Estimates, from a fitted model

ML-estimated direct gap [eV]
BaNi2Fe(TaO4)3 | 2.76
Al0.29B0.71N | 6.50
CsSe7SnY3 | 2.11
CrGeS3 (space group #148) | 2.10
Zr0.7C2.3N4 | 3.80
GeK2Se3 | 2.54
Sr2NbBiO6 | 3.34
AsCoO | 1.45